# Neural-network predictions for real and hypothetical materials (not simulated directly)

Calculations on Tl(0001) on NaCl(110) (rock salt structure) with ML-r2SCAN+rVV10 (remark: this method failed a lab check) yield an interface separation energy of 0.30 J m-2.
Calculations on the (20$\bar{1}$) surface of MgNb$_{35}$N$_{18}$ (magnesium niobium nitride) [Cm] with ML-r2SCAN yield a surface energy of 2.61 J m-2.
With ML-r2SCAN+rVV10, we obtain for the (111) surface of antifluorite K$_2$Te (from the bulk band edges) an ionization energy of 3.71 eV.
With ML-r2SCAN, we obtain for Ag$_4$HfS$_4$ (silver hafnium sulfide) [I$\bar{4}$2m] an electronic dielectric constant of 6.05.
Calculations on C8H16N4S2 [C2/c] (at 300 K) with ML-r2SCAN+rVV10 yield a lattice thermal conductivity κ$_{pure}$ of isotopically pure material of 1.81 W m⁻¹ K⁻¹.
With ML-r2SCAN+rVV10, we obtain for PrCeGeI$_2$ [P3m1] an electron band mass of 0.46 m_0.
With ML-r2SCAN+rVV10 with HSE06 band edges, we obtain for the point defect $\mathrm{Sn_{Bi}}$ in Bi$_2$O$_2$S [C2/c] (under the most favorable growth conditions for the defect) (remark: further charges may be stable) a defect formation energy with E$_F$ halfway between the VBM and CBM of 1.28 eV.
With an ML model of the study of a defect (r2SCAN, against HSE06's band edges, with one trapped carrier's self-interaction removed), we obtain for a Dy substitutional on In in ordered In0.5Al0.5N [Pna2_1, no. 33] (remark: further charges may be stable) a mid-gap defect formation energy in the most favourable chemical-potential limit of 0.83 eV.
With an ML model of a dielectric-dependent hybrid+SOC, we obtain for a K$_{0.5}$Ag$_{0.5}$TaO$_3$/KTa$_{0.75}$Nb$_{0.25}$O$_3$ heterostructure (substrate: SrTiO$_3$(001)) (remark: this method failed a lab check) a valence band step from KTa$_{0.75}$Nb$_{0.25}$O$_3$ to K$_{0.5}$Ag$_{0.5}$TaO$_3$ of 0.43 eV.
With ML-r2SCAN+rVV10 with HSE06 band edges, we obtain for P-3m1 Ni2In3(01-11) on Fm-3m SrO(100), fit 2 (remark: this method failed a lab check) an n-type SBH of 1.95 eV.
With ML-r2SCAN, we obtain for the Ca-In compound Ca$_3$In$_4$ [Immm] a modulus of rigidity of 23.9 GPa.
Calculations on CuAsSe$_3$ [P4$_2$/mnm] with ML-HSE06 yield a predicted E$_g$ of 0.16 eV.
With ML-r2SCAN, we obtain for Li3Sc9Ge3Au2 [Immm] a free-carrier plasma frequency of 1.60 eV.
Calculations on the Cu-Mg compound Cu$_3$Mg [P6$_3$/mmc] with ML-r2SCAN yield a free-carrier plasma frequency of 8.11 eV.
With ML-r2SCAN, we obtain for Tm$_2$V$_4$Fe$_{17}$C$_6$ (thulium vanadium iron carbide) [R$\bar{3}$m] a ΔH$_f$ of -0.09 eV atom⁻¹.
With ML-r2SCAN+rVV10, we obtain for 1L PbI$_2$ supported on CuZn(110) an unrelaxed interfacial cleavage energy of 0.27 J m-2.